Predictions of a model fitted to DFT for possibly hypothetical materials

With an ML model of the study of adsorption in HSE06 (starting from r2SCAN's structures), we obtain for a (010) slab of GeMg5 (Cmmm, #65) an adsorption energy E_ads of H at the HSE06 level of -0.11 eV.

Calculations on the (001) surface of KLi3ThO4 (P21/m) with ML-r2SCAN+rVV10 yield a VBM depth below vacuum of 2.99 eV.

Calculations on DyRbF4 (P4/mmm, #123) with ML-DFT-r2SCAN yield a direction-averaged phonon thermal conductivity of the isotopically pure crystal at room temperature from the Boltzmann transport equation with r2SCAN of 4.1 W/m-K.

Calculations on a (111) slab of CdCa2SrS4 (Cmmm, #65) (from the bulk band edges) with ML-DFT-r2SCAN yield a VBM depth below vacuum of 5.10 eV.

Calculations on P42/mnm TiO2(100) on C2/m BiSe2(100) with ML-r2SCAN+rVV10 with HSE06 band edges yield a hole barrier from TiO2 into BiSe2 of -2.46 eV.

With ML-r2SCAN+rVV10 with HSE06 band edges, we obtain for NaCl(100) grown on cubic CdS(110) a hole barrier from NaCl into CdS of -1.86 eV.

Calculations on ZrPo2O6 (Aea2, #41) with ML-DFT-HSE06 yield a static dielectric constant κ of 45.3.

Calculations on the Cu3Au(100)/SrH2(001) interface with ML-r2SCAN+rVV10 (remark: this method failed a lab check) yield an interfacial work of separation of 1.56 J/m^2.

Calculations on the Zr(0001)/single-layer Bi2Te3 contact with ML-r2SCAN+rVV10 with HSE06 band edges (remark: this method failed a lab check) yield a barrier height Φ_Bn of -0.64 eV.

Calculations on MgWO4 (magnesium tungstate) (I41/a, #88) with ML-DFT-r2SCAN yield an electronic contribution to the dielectric constant of 4.00.

With ML-DFT-r2SCAN, we obtain for Sr3Zn3Se3SO2 (Cmcm) a valence-band hole effective mass of 0.79 m_e.

With ML-r2SCAN+rVV10 with HSE06 band edges, we obtain for a film of VB2(10-11) on SiS2(110) (remark: this method failed a lab check) a barrier height Φ_Bn of 0.97 eV.

Calculations on the CdSe–InxAl1−xP (x = 0.75) heterointerface, strained to CdSe0.75Te0.25 (110) with ML-HSE06 with spin–orbit coupling (remark: this method failed a lab check) yield a hole barrier from CdSe into In0.75Al0.25P of -0.51 eV.

Calculations on amorphous 59SiO2·41BaO with ML-r2SCAN+rVV10 (remark: a learned potential made the glass) yield a modulus of elasticity in tension of 53 GPa.

With ML-DFT-r2SCAN, we obtain for amorphous 40.4In2O3·52.9ZnO·6.6La2O3 (remark: a learned potential made the glass) an ε_s of 16.0.

Calculations on amorphous Ta68Si32 oxynitride with 15% N with ML-DFT-HSE06 (remark: a learned potential made the glass) yield an estimated band gap (tail states included) of 3.76 eV.